{"compound": "Be2SnGeP4", "space_group": "I-4", "method": "ML-hybrid DFT (HSE06)", "electronic dielectric constant": 9}
{"compound": "Hg3La6Ba8Br4O30", "space_group": "#11", "method": "ML-r2SCAN0", "electronic dielectric constant": 3.6}
{"compound": "AgThPO", "space_group": "#166", "method": "ML-DFT (r2SCAN)", "electronic dielectric constant": 10}
{"compound": "CaAgAuSiTe4", "space_group": "C2", "method": "ML-r2SCAN and r2SCAN+rVV10", "electronic dielectric constant": 9}
{"compound": "SnSr3O5", "space_group": "#74", "method": "ML-hybrid DFT (HSE06)", "electronic dielectric constant": 3.4}
{"compound": "ZnBeO2", "space_group": "#198", "method": "ML-r2SCANh", "electronic dielectric constant": 3.4}
{"compound": "BiAl12As11", "space_group": "#156", "method": "ML-DFT (r2SCAN)", "ε_elec from r2SCAN": 9}
{"compound": "CuZnBa2F8", "space_group": "#146", "method": "ML-hybrid DFT (HSE06)", "electronic dielectric constant": 2.4}